At the ML-r²SCAN level, PPtSr$_2$ [P2$_1$/m] shows an elastic stiffness C33 of 86 GPa.
According to ML-r²SCAN, In$_2$RuSc$_6$ [P-62m] has an elastic stiffness C33 of 96 GPa.
According to ML-r²SCAN, Ba$_3$LaTa$_2$Te$_9$ [P-3m1] has an elastic stiffness C33 of 65 GPa.
At the ML-r²SCAN level, Al$_3$H$_2$O$_6$Pt [P-3m1] shows an elastic stiffness C33 of 345 GPa.
According to ML-r²SCAN, Ir$_2$Ni [R3m] has an elastic stiffness C33 of 543 GPa.
At the ML-r²SCAN+rVV10 level, AsNa$_3$S$_2$Te [P3m1] shows an elastic stiffness C33 of 40 GPa.
At the ML-r²SCAN level, Y6BiNi3S2 [C2/m] shows an elastic stiffness C33 of 117 GPa.
According to ML-r²SCAN, Al$_{14}$B$_2$Ba$_{10}$Ge$_{14}$La$_7$ [P1] has an elastic stiffness C33 of 98 GPa.
At the ML-r²SCAN+rVV10 level, AlBaIrP [R3m] shows an elastic stiffness C33 of 122 GPa.
At the ML-r²SCAN+rVV10 level, Ba$_4$SSe$_3$ [Pmn2$_1$] shows an elastic stiffness C33 of 69 GPa.
At the ML-r²SCAN level, GaNb$_2$Rh$_2$Sb [I-42d] shows an elastic stiffness C33 of 260 GPa.
At the ML-r²SCAN+rVV10 level, CsSc2CuTe5Pb2S3 [R3] shows an elastic stiffness C33 of 41 GPa.
According to ML-r²SCAN, AlCa$_2$Pd$_4$Zn$_3$ [P-4m2] has an elastic stiffness C33 of 119 GPa.
At the ML-r²SCAN level, Ag$_2$CdF$_4$ [P422] shows an elastic stiffness C33 of 76 GPa.
According to ML-r²SCAN, Ta$_2$Tc [C2/m] has an elastic stiffness C33 of 405 GPa.
At the ML-r²SCAN+rVV10 level, C9Cu3Hg2FI6 [P-1] shows an elastic stiffness C33 of 45 GPa.
At the ML-r²SCAN level, Mg3Te [I4/m] shows an elastic stiffness C33 of 58 GPa.
At the ML-r²SCAN+U level, GaCuFeO4 [C2/m] shows an elastic stiffness C33 of 271 GPa.
According to ML-r²SCAN, LaNO$_5$Ta$_2$ [Pnma] has an elastic stiffness C33 of 311 GPa.
According to ML-r²SCAN, La8Rh5Ag [I-4] has an elastic stiffness C33 of 85 GPa.
At the ML-r²SCAN+rVV10 level, BiK [P2$_1$/c] shows an elastic stiffness C33 of 29 GPa.
According to ML-r²SCAN, Li$_4$Pr$_3$Si$_4$ [Immm] has an elastic stiffness C33 of 136 GPa.
According to ML-r²SCAN+U, beta-B$_4$NiO$_7$ has an elastic stiffness C33 of 483 GPa.
At the ML-r²SCAN level, Ca$_6$Cu$_3$Re$_6$Rh$_6$Ta$_{10}$ [Immm] shows an elastic stiffness C33 of 206 GPa.
According to ML-r²SCAN, AgIr$_7$Sb$_{16}$U$_8$ [P4] has an elastic stiffness C33 of 168 GPa.
At the ML-r²SCAN+rVV10 and r²SCAN level, Ca$_9$Li$_8$P$_{11}$ [Cmcm] shows an elastic stiffness C33 of 104 GPa.
At the ML-r²SCAN level, AuBa$_6$Pd$_2$Pt [R3] shows an elastic stiffness C33 of 36 GPa.
At the ML-r²SCAN level, La2Ir3Ge [R-3m] shows an elastic stiffness C33 of 269 GPa.
At the ML-r²SCAN level, CoTiV$_2$ [P4/mmm] shows an elastic stiffness C33 of 266 GPa.
At the ML-r²SCAN+rVV10 level, Ba$_2$Bi$_6$Cu$_2$Li$_9$ [Cm] shows an elastic stiffness C33 of 66 GPa.
According to ML-r²SCAN, AlAu$_4$Ca$_2$OTi$_2$ [Amm2] has an elastic stiffness C33 of 159 GPa.
At the ML-r²SCAN level, Sc7Ge3Te3P [C2/m] shows an elastic stiffness C33 of 128 GPa.